Predictions of a model fitted to DFT for known or invented materials.

| Crystal | Symmetry | Theory | Result |
|---|---|---|---|
| Cu4Co3AlO8 | P63/mmc | ML-r²SCAN+U | hole mass 5.4 m_e |
| trigonal Cr₂LiO₈Rb₃ | P3̄m1 | ML-r²SCAN | hole mass 5.7 m_e |
| GaNbO4 | I41/a | ML-r²SCAN | hole mass 2.86 m_e |
| orthorhombic Ag₃Cr₂ErS₆ | Cmm2 | ML-r²SCAN | hole mass 1.17 m_e |
| monoclinic GdK₃O₆Sc₂ | C2/m | ML-r²SCAN | hole mass 3.01 m_e |
| cubic Cu₃O₄Ta | I23 | ML-r²SCAN+U | hole mass 5.5 m_e |
| cubic As₄Hf₃Ni₃ | I4̄3d | ML-r²SCAN | hole mass 2.15 m_e |
| rhombohedral Bi₃S₆Sc | R3m | ML-r²SCAN+rVV10 | hole mass 0.92 m_e |
| orthorhombic AlLiS₄Zn₂ | Pnma | an ML model of a calculation of effective masses (r²SCAN on HSE06's structure, without spin-orbit coupling) | mean hole mass 1.39 mₑ |
| orthorhombic AsCa₂CsF₂ | Pnma | ML-r²SCAN | hole mass 1.64 m_e |
| tetragonal Cl₅CrTl₂ | P4/mmm | ML-r²SCAN+U+rVV10 | hole mass 1.22 m_e |
| orthorhombic CsCu₂KO₈V₂ | Cmcm | ML-r²SCAN | hole mass 9.1 m_e |
| monoclinic Ga₃InTe₄ | Pm | ML-r²SCAN+rVV10 | hole mass 0.42 m_e |
| NaZnMoF6 | P-31c | ML-r²SCAN+U | hole mass 24.9 m_e |
| CaNi5Bi2H4O7 | P42/nmc | ML-r²SCAN+rVV10 | hole mass 1.49 m_e |
| monoclinic C₁₁H₁₄BCoF₄ | Cc | ML-r²SCAN+rVV10 | hole mass 18.6 m_e |
| triclinic Bi₂O₁₃Te₅ | P1̄ | ML-r²SCAN+rVV10 | hole mass 3.4 m_e |
| AgMnC4N4 | P-43m | ML-r²SCAN | hole mass 6.2 m_e |
| cubic Cl₂Pd | Pa3̄ | ML-r²SCAN | hole mass 1.29 m_e |
| monoclinic Bi₂InO₆Y | P2₁/c | ML-r²SCAN | hole mass 2.36 m_e |
| monoclinic Pt₃S₂Se | C2/c | ML-r²SCAN | hole mass 0.93 m_e |
| trigonal Cr₃I₇Te | P3m1 | ML-r²SCAN+rVV10 | hole mass 1.89 m_e |
| triclinic AsBi₂Ca₆P | P1 | ML-r²SCAN+rVV10 | hole mass 0.85 m_e |
| triclinic C₁₄H₁₄Cu₂Br₂N₄ | P1̄ | ML-r²SCAN+rVV10 | hole mass 13.5 m_e |
| hexagonal K₃LuO₁₀SeSi₄ | P6₃/mmc | ML-r²SCAN | hole mass 2.85 m_e |
| ScAl2Ga6N9 | Cmc21 | ML-r²SCAN | hole mass 1.93 m_e |
| triclinic C₈H₅NO₅ | P1 | ML-r²SCAN+rVV10 | hole mass 8.1 m_e |
| triclinic C₁₅H₁₃NO₅ | P1 | ML-r²SCAN+rVV10 | hole mass 8.8 m_e |
| monoclinic Ac₂LiO₆Pu | C2/m | ML-r²SCAN | hole mass 9.4 m_e |
| monoclinic Fe₂GaIr₃O₁₄Ta₂ | C2/c | ML-r²SCAN+U | hole mass 7.9 m_e |
| monoclinic Ag₂Cl₄₀Ga₉K₃Na₆ | P2/c | ML-r²SCAN+rVV10 | hole mass 15.5 m_e |
| monoclinic As₂KPSi₃Zn₃ | P2₁ | ML-HSE06 with spin-orbit coupling where it matters, averaged at 300 K, over all directions | mean hole mass in HSE06 0.47 mₑ |